Calculated results with some random noise added

| formula | symmetry | system | theory | remark | result |
|---|---|---|---|---|---|
| SiC | F-43m | migration of interstitial S, 3C, charge 0 | approximate r2SCAN | r2SCAN's barrier changed by +0.32 eV from the smaller supercell to the larger, so it may not be converged in the cell's size | long-range migration barrier (in all three dimensions) 1.05 eV |
| Y3Al5O12 | Ia-3d | migration of interstitial In, garnet, charge +1 | approximate r2SCAN | - | long-range migration barrier (in all three dimensions) 0.3 eV |
| TiO2 | - | +4 state of Mo atom at an interstitial site, anatase | approximate HSE06 | If the spin changes on the way, to 2 unpaired electrons, the barrier in r2SCAN could be as low as 1.45 eV; If the spin changes on the way, to 2 unpaired electrons, the barrier in HSE06 could be as low as 1.45 eV | rate-limiting migration barrier (in all three dimensions) 1.57 eV |
| ZnSe | F-43m | interstitial Cl diffusion, zinc-blende, charge +1 | approximate HSE06 | - | migration barrier (in all three dimensions) 0.3 eV |
| Sc2O3 | - | vacancy-assisted B on Sc sites (with V_Sc) [-3], bixbyite | approximate r2SCAN | - | migration barrier (in all three dimensions) 2.75 eV |
| θ-aluminum oxide | - | vanadium diffusing interstitially, q = +2, unpaired electrons: 3 | approximate r2SCAN meta-GGA | r2SCAN's barrier changed by +0.36 eV from the smaller supercell to the larger, so it may not be converged in the cell's size; By the program's test, r2SCAN's top is a crossing of two electronic states, and not a smooth saddle | E_mig along [0 1 0] 1.08 eV |
| Ru | - | Mo substituting Ru and migrating via a Ru vacancy, hcp | approximate r2SCAN | - | hopping barrier for long-range diffusion (in all three dimensions) 2.82 eV |
| CaF2 | - | Li(i), q = +1, fluorite-type | approximate HSE06 | - | migration barrier (in all three dimensions) 1.01 eV |
| GaP | F-43m | interstitial fluorine diffusion, zinc-blende, charge -1 | approximate r2SCAN | - | energy barrier for diffusion (excluding formation) (in all three dimensions) 0.72 eV |
| InP | - | B_In + V_In complex in charge state -3, zinc-blende | approximate r2SCAN | - | long-range migration barrier (in all three dimensions) 2.47 eV |
| GaN | P63mc | migration of interstitial As, wurtzite, charge -1 | approximate r2SCAN | In r2SCAN a form with the displaced host atom further from the guest, or the host further rearranged, lies up to 0.3 eV below the lowest compact form | migration barrier (within the (0 0 1) plane) 2.03 eV |
| Ge | - | interstitial Ti atoms in the +2 charge state, diamond-cubic, unpaired electrons: 2 | approximate r2SCAN | - | migration barrier (in all three dimensions) 1.53 eV |
| MgO | Fm-3m | F on interstitial sites in the +1 charge state, rock-salt | approximate HSE06 | At the highest saddle the closed shell isn't the lowest electronic state | hopping barrier for long-range diffusion (in all three dimensions) 3.33 eV |
| silicon | - | C(Si) diffusing via V(Si) carrying total charge 0, unpaired electrons: 2 | approximate r2SCAN | If the spin changes on the way, to 0 unpaired electrons, the barrier in r2SCAN could be as low as 2.46 eV; If the spin changes on the way, to 0 unpaired electrons, the barrier in HSE06 could be as low as 2.37 eV | energy barrier for diffusion (excluding formation) (in all three dimensions) 2.83 eV |
| monoclinic HfO2 | - | vacancy-assisted F on O sites (with V_O) in the +1 charge state | approximate HSE06 | - | activation energy for migration (within the (1 0 0) plane) 3.07 eV |
| HfZrO4 | Pc | C(i) [-2], ordered ferroelectric | approximate r2SCAN | - | migration energy (along [1 0 0]) 1.4 eV |